Properties predicted by machine learning for known or invented materials

When C15H11F2NO (space group P-1) is calculated with ML-r²SCAN+rVV10, the hole mass is 10 m_e.
When Pb15RuTe24 (space group P1) is calculated with ML-r²SCAN+rVV10, the hole mass is 1.4 m_e.
We ran ML-r²SCAN+U on TaVO4 (space group C2/m) and found that its hole mass is 12 m_e.
When Si14H10O8 (space group C2/c) is calculated with ML-r²SCAN+rVV10, the hole mass is 1.6 m_e.
When Mg2GeS4 (space group Pccm) is calculated with ML-r2SCAN, the hole mass is 1.3 m_e.
We ran ML-r²SCAN+rVV10 on C4H6BaS6 (space group Pm) and found that its hole mass is 3 m_e.
We ran ML-r2SCAN on MnPd3O8 (space group R-3m) and found that its hole mass is 6 m_e.
We ran ML-r²SCAN+rVV10 on C12H12Fe2Lu2O10 (space group P-1) and found that its hole mass is 29 m_e.
When Li4YOsO6 (space group C2) is calculated with ML-r2SCAN, the hole mass is 8 m_e.
We ran ML-r²SCAN+U+rVV10 on NH4Fe(SO4)2·2H2O (space group P1) and found that its hole mass is 10 m_e.
We ran ML-r²SCAN+U on V(AsO4)F (space group C2/m) and found that its hole mass is 10 m_e.
We ran ML-r²SCAN+U+rVV10 on WSCl4 (space group P-1) and found that its hole mass is 6 m_e.
When Tl2NpCl6 (space group P42/mnm) is calculated with ML-r²SCAN+rVV10, the hole mass is 6 m_e.
We ran ML-r²SCAN+rVV10 on VSc6Br10 (space group P-1) and found that its hole mass is 6 m_e.
We ran ML-r2SCAN on Y2(SO4)3 (space group R-3c) and found that its hole mass is 10 m_e.
When TlCeCuS3 (space group P212121) is calculated with ML-r2SCAN, the hole mass is 3 m_e.
When SrSnSiS4 (space group Cmm2) is calculated with ML-r²SCAN+rVV10, the hole mass is 0.9 m_e.
When Te5H4CdN2O5 (space group P21/c) is calculated with ML-r²SCAN+rVV10, the hole mass is 2.7 m_e.
When CsNi(SCN)3 (space group P21/c) is calculated with ML-r2SCAN, the hole mass is 4 m_e.
When SrCaAl4O8 (space group Imm2) is calculated with ML-r2SCAN, the hole mass is 5 m_e.
When Cs2AmBr6 (space group P4) is calculated with ML-r²SCAN+rVV10, the hole mass is 2.8 m_e.
We ran ML-HSE06 with spin-orbit coupling where it matters, averaged at 300 K, over all directions on BaZn8Ga4Si7As12 (space group Cc) and found that its mean hole mass in HSE06 is 0.4 mₑ.
When GdLuS3 (space group Cmcm) is calculated with ML-r2SCAN, the hole mass is 0.7 m_e.
When Rb8Ag3IrRu3F24 (space group Fm-3m) is calculated with ML-r2SCAN, the hole mass is 18 m_e.
We ran ML-r²SCAN+rVV10 on K2Ni2PdSe4 (space group Fmmm) and found that its hole mass is 2.1 m_e.
When Na2H6Pb4O9 (space group R-3) is calculated with ML-r²SCAN+rVV10, the hole mass is 3 m_e.
We ran ML-r²SCAN+rVV10 on K5PaSe5 (space group C2/m) and found that its hole mass is 5 m_e.
We ran ML-r²SCAN+U on SrCa7Ti16Pb8O48 (space group R-3) and found that its hole mass is 1.9 m_e.
When Gd3Lu5O12 (space group P1) is calculated with ML-r2SCAN, the hole mass is 6 m_e.
When Li2PbO2 (space group C2/c) is calculated with ML-r2SCAN, the hole mass is 1.8 m_e.
When K2NaIrF6 (space group Fm-3m) is calculated with ML-r2SCAN, the hole mass is 11 m_e.
When Cs2LiAsO3 (space group I-4) is calculated with ML-r2SCAN, the hole mass is 4 m_e.